Machine-learning estimates, not calculations

When tetragonal MnPd(110) on a rhombohedral SrCN₂(011̄2) substrate is calculated with surrogate r2SCAN+rVV10 (remark: this method failed a lab check: work of separation), the interfacial work of separation is 0.8 J/m².
We ran surrogate r2SCAN+rVV10 on hexagonal Zn(101̄0) on a tetragonal KAgO(110) substrate (remark: this method failed a lab check: work of separation) and found that its interfacial work of separation is 0.6 J/m².
When hexagonal Cr₂AlC(0001) on a monoclinic HfO₂(101̄) substrate is calculated with surrogate r2SCAN+rVV10 (remark: this method failed a lab check: work of separation), the interfacial work of separation is 2 J/m².
We ran surrogate r2SCAN+rVV10 on TaN(101̄0) (P6̄m2) on a pyrite-type RuTe₂(100) substrate (remark: this method failed a lab check: work of separation) and found that its interfacial work of separation is 0.6 J/m².